ML estimates (not first-principles results)

At the ML-HSE06+SOC level, the In0.3125Ga0.6875As0.8125Sb0.1875/In0.5Ga0.5As0.9375Sb0.0625 heterojunction, strained to AlP0.125Sb0.875 (110) (remark: this method failed a lab check) shows a barrier height for electrons going from In0.3125Ga0.6875As0.8125Sb0.1875 to In0.5Ga0.5As0.9375Sb0.0625 of -0.1 eV.
At the ML-HSE06+SOC level, the CdSe0.9375Te0.0625/Hg0.6875Cd0.3125Se heterojunction, strained to GaP0.1875Sb0.8125 (110) (remark: this method failed a lab check) shows a barrier height for electrons going from CdSe0.9375Te0.0625 to Hg0.6875Cd0.3125Se of -0.8 eV.
According to ML-HSE06+SOC, Al0.1875Ga0.8125As/Zn0.5Mg0.5S0.875Te0.125 on GaAs(001) (remark: this method failed a lab check) has a barrier height for electrons going from Al0.1875Ga0.8125As to Zn0.5Mg0.5S0.875Te0.125 of 0.2 eV.
At the ML-HSE06+SOC level, the Ge/Si0.78125Ge0.125Sn0.09375 heterojunction, strained to Si0.25Ge0.75 (110) (remark: this method failed a lab check) shows a barrier height for electrons going from Ge to Si0.78125Ge0.125Sn0.09375 of -0.3 eV.
According to ML-HSE06+SOC, Hg0.125Zn0.875Te/In0.8125Ga0.1875As0.75P0.25 on GaSb(110) (remark: this method failed a lab check) has a barrier height for electrons going from Hg0.125Zn0.875Te to In0.8125Ga0.1875As0.75P0.25 of -1.4 eV.
According to ML-HSE06+SOC, Ge/In0.5625Ga0.4375P on GaP(110) (remark: this method failed a lab check) has a barrier height for electrons going from Ge to In0.5625Ga0.4375P of 0.2 eV.
According to ML-HSE06+SOC, the Al0.5625Ga0.4375As/MgSe0.25Te0.75 heterojunction, strained to CdTe (110) (remark: this method failed a lab check) has a barrier height for electrons going from Al0.5625Ga0.4375As to MgSe0.25Te0.75 of 1.3 eV.
According to ML-HSE06+SOC, Ge/In0.8125Ga0.1875P on Ge(110) (remark: this method failed a lab check) has a barrier height for electrons going from Ge to In0.8125Ga0.1875P of 0.0 eV.
According to ML-HSE06+SOC, the Al0.3125Ga0.6875Sb/In0.8125Al0.1875As0.75Sb0.25 heterojunction, strained to In0.5625Al0.4375P (001) (remark: this method failed a lab check) has a barrier height for electrons going from Al0.3125Ga0.6875Sb to In0.8125Al0.1875As0.75Sb0.25 of -0.5 eV.
At the ML-HSE06+SOC level, the Al0.9375Ga0.0625As0.5P0.5/Ge heterojunction, strained to GaP (001) (remark: this method failed a lab check) shows a barrier height for electrons going from Al0.9375Ga0.0625As0.5P0.5 to Ge of 0.3 eV.
At the ML-HSE06+SOC level, the Al0.0625Ga0.9375As0.5625Sb0.4375/GaP0.5Sb0.5 heterojunction, strained to GaAs (001) (remark: this method failed a lab check) shows a barrier height for electrons going from Al0.0625Ga0.9375As0.5625Sb0.4375 to GaP0.5Sb0.5 of 0.1 eV.
According to ML-HSE06+SOC, the In0.25Ga0.75As/Hg0.0625Mg0.9375S0.625Se0.375 heterojunction, strained to Si0.75Ge0.25 (001) (remark: this method failed a lab check) has a barrier height for electrons going from In0.25Ga0.75As to Hg0.0625Mg0.9375S0.625Se0.375 of 0.3 eV.
According to ML-HSE06+SOC, the In0.4375Ga0.5625As/GaAs0.5Sb0.5 heterojunction, strained to GaP0.5625Sb0.4375 (110) (remark: this method failed a lab check) has a barrier height for electrons going from In0.4375Ga0.5625As to GaAs0.5Sb0.5 of 0.5 eV.
At the ML-HSE06+SOC level, In0.3125Al0.375Ga0.3125As0.25Sb0.75/Al0.25Ga0.75Sb on GaSb(001) (remark: this method failed a lab check) shows a barrier height for electrons going from In0.3125Al0.375Ga0.3125As0.25Sb0.75 to Al0.25Ga0.75Sb of 0.2 eV.
At the ML-HSE06+SOC level, the Zn0.3125Cd0.6875Se/In0.125Al0.875As heterojunction, strained to In0.375Ga0.625As (001) (remark: this method failed a lab check) shows a barrier height for electrons going from Zn0.3125Cd0.6875Se to In0.125Al0.875As of 0.8 eV.
According to ML-HSE06+SOC, the Si0.71875Ge0.28125/Si0.40625Ge0.59375 heterojunction, strained to GaAs (110) (remark: this method failed a lab check) has a barrier height for electrons going from Si0.71875Ge0.28125 to Si0.40625Ge0.59375 of 0.2 eV.
According to ML-HSE06+SOC, the Hg0.625Mg0.375Te/Zn0.5Cd0.5Te heterojunction, strained to GaSb (001) (remark: this method failed a lab check) has a barrier height for electrons going from Hg0.625Mg0.375Te to Zn0.5Cd0.5Te of 0.7 eV.
At the ML-HSE06+SOC level, the In0.3125Ga0.6875As0.9375Sb0.0625/Hg0.5Zn0.1875Mg0.3125S0.1875Se0.8125 heterojunction, strained to InP (001) (remark: this method failed a lab check) shows a barrier height for electrons going from In0.3125Ga0.6875As0.9375Sb0.0625 to Hg0.5Zn0.1875Mg0.3125S0.1875Se0.8125 of -0.2 eV.
According to ML-HSE06+SOC, the AlAs0.125Sb0.875/In0.8125Ga0.1875As heterojunction, strained to Al0.875Ga0.125Sb (001) (remark: this method failed a lab check) has a barrier height for electrons going from AlAs0.125Sb0.875 to In0.8125Ga0.1875As of -1.4 eV.
At the ML-HSE06+SOC level, the Al0.125Ga0.875Sb/In0.6875Al0.3125As0.75Sb0.25 heterojunction, strained to In0.125Al0.875Sb (001) (remark: this method failed a lab check) shows a barrier height for electrons going from Al0.125Ga0.875Sb to In0.6875Al0.3125As0.75Sb0.25 of -0.4 eV.
According to ML-HSE06+SOC, the In0.5625Ga0.4375As0.5P0.5/AlAs0.9375Sb0.0625 heterojunction, strained to InP (110) (remark: this method failed a lab check) has a barrier height for electrons going from In0.5625Ga0.4375As0.5P0.5 to AlAs0.9375Sb0.0625 of 0.6 eV.
According to ML-HSE06+SOC, the Ge/AlAs0.1875P0.8125 heterojunction, strained to GaP (001) (remark: this method failed a lab check) has a barrier height for electrons going from Ge to AlAs0.1875P0.8125 of -0.4 eV.
According to ML-HSE06+SOC, the In0.1875Al0.8125N/In0.3125Al0.6875N heterojunction, strained to ZnO (0001) (remark: this method failed a lab check) has a barrier height for electrons going from In0.1875Al0.8125N to In0.3125Al0.6875N of -0.5 eV.
According to ML-HSE06+SOC, Ge/AlAs0.8125Sb0.1875 on Si0.5Ge0.5(001) (remark: this method failed a lab check) has a barrier height for electrons going from Ge to AlAs0.8125Sb0.1875 of -0.2 eV.
At the ML-HSE06+SOC level, the In0.5Ga0.5As/GaAs0.625P0.375 heterojunction, strained to Ge (110) (remark: this method failed a lab check) shows a barrier height for electrons going from In0.5Ga0.5As to GaAs0.625P0.375 of 0.4 eV.
According to ML-HSE06+SOC, the In0.3125Al0.6875As0.8125Sb0.1875/InP heterojunction, strained to In0.375Al0.625As (001) (remark: this method failed a lab check) has a barrier height for electrons going from In0.3125Al0.6875As0.8125Sb0.1875 to InP of -0.5 eV.
At the ML-HSE06+SOC level, the MgS0.9375Se0.0625/Zn0.9375Mg0.0625Se heterojunction, strained to GaAs (001) (remark: this method failed a lab check) shows a barrier height for electrons going from MgS0.9375Se0.0625 to Zn0.9375Mg0.0625Se of -0.5 eV.
According to ML-HSE06+SOC, the ZnSe/AlAs heterojunction, strained to GaAs (001) (remark: this method failed a lab check) has a barrier height for electrons going from ZnSe to AlAs of 0.1 eV.
According to ML-HSE06+SOC, GaAs0.9375P0.0625/In0.375Al0.625P on GaAs(110) (remark: this method failed a lab check) has a barrier height for electrons going from GaAs0.9375P0.0625 to In0.375Al0.625P of 0.1 eV.
According to ML-HSE06+SOC, the Al0.875Ga0.125P0.8125Sb0.1875/Al0.8125Ga0.1875P heterojunction, strained to GaAs (001) (remark: this method failed a lab check) has a barrier height for electrons going from Al0.875Ga0.125P0.8125Sb0.1875 to Al0.8125Ga0.1875P of -0.1 eV.
According to ML-HSE06+SOC, the AlP0.9375Sb0.0625/Al0.875Ga0.125As0.3125Sb0.6875 heterojunction, strained to GaP (001) (remark: this method failed a lab check) has a barrier height for electrons going from AlP0.9375Sb0.0625 to Al0.875Ga0.125As0.3125Sb0.6875 of 0.0 eV.
At the ML-HSE06+SOC level, the AlP0.5625Sb0.4375/In0.8125Al0.1875As heterojunction, strained to GaAs (001) (remark: this method failed a lab check) shows a barrier height for electrons going from AlP0.5625Sb0.4375 to In0.8125Al0.1875As of -0.3 eV.